# Properties predicted by machine learning

[ML-r2SCAN] Cu₃NiV₄O₁₄ (#1): effective mass (holes) = 11.2 m0
[ML-r2SCAN] Cr31Zn (Fm-3m), (111) surface: E_surf = 2.52 J m⁻²
[ML-r²SCAN+rVV10 with HSE06 band edges] cubic ScPt₃(100)/tetragonal BaTe₂(112) contact, fit 2 (remark: this method failed a lab check): Φ_Bn = 0.82 eV
[an ML model of a dielectric-dependent hybrid+SOC] NaSbO₃–K₀.₅Na₀.₅Ta₀.₅Sb₀.₅O₃ heterointerface, (001) orientation, at the in-plane lattice constant of NdGaO₃ (remark: this method failed a lab check): band offset CBM(second layer) − CBM(first layer) = 2.25 eV
[ML-r²SCAN+rVV10] amorphous La86Mg14 oxide (remark: a learned potential made the glass): density ρ = 5.97 g/cm^3
[ML-r2SCAN] Sc₂IrCu (#225): rigidity modulus = 49 GPa
[ML-r²SCAN with HSE06 band edges] In₆WO₁₂ (#148), F-for-O substitution (remark: further charges may be stable): (0/1+) level relative to the valence band maximum = 3.60 eV
[ML-r²SCAN on a learned potential's paths] HfAl₈C₇ (#166), migration of the Al vacancy, path: the easiest: migration barrier = 1.27 eV
[ML-r2SCAN] BaSiMo₂O₆ (#64) (remark: without LO-TO splitting): highest phonon wavenumber at q = 0 (without LO–TO splitting) = 916 1/cm
[ML-r2SCAN] Mg₂RhAu₅ (#55), Mg–Au exchange defect, charge: 0: formation energy of a close antisite pair = 0.72 eV
[ML-r²SCAN+rVV10] InAl3P4 (P-43m), at 300 K: phonon thermal conductivity of the isotopically pure crystal = 36 W m-1 K-1
[ML-r2SCAN] Ba₃Rh₄Si₄ (#217), neutral Ba monovacancy, Ba-rich growth conditions: formation energy E_f = 2.04 eV
[ML-r2SCAN] Li4Ag2PoTe2 (P-3m1), (0001) surface: valence band maximum below the vacuum level = 4.10 eV
[ML-r²SCAN+rVV10] Ga₇S₄₂Se₅₁ glass (remark: a learned potential made the glass): formation energy relative to the pure elements = 0.00 eV per atom
[ML-r²SCAN+rVV10 with HSE06 band edges] Re(0001) on In2O3(0001) (corundum structure): Φ_Bn = -0.37 eV
[ML-DD-RSH-CAM] SrWON₂ (#1), C-for-N substitution (remark: further charges may be stable): (1−/0) level relative to the valence band maximum = 0.79 eV